Formula  Symmetry  Method  B [GPa]
Cu6Zn5Al  P4/mmm, tetragonal  ML-r2SCAN  136
Sr8Fe5Al3O20  P1  ML-r2SCAN+U  111
SrBaAg2Sb2  P-3m1, trigonal  ML-r2SCAN+rVV10  44
Sc6ZnCoSn  P42/mmc, tetragonal  ML-r2SCAN  73
Ag2Al3  P-1, triclinic  ML-r2SCAN  100
ScAu5  P-62m, hexagonal  ML-r2SCAN  141
sodium hexafluoroniobate(V) (NaNbF6)  C2/m, monoclinic  ML-r2SCAN+rVV10  13
BaNbO2(VO4)  Cc, monoclinic  ML-r2SCAN  76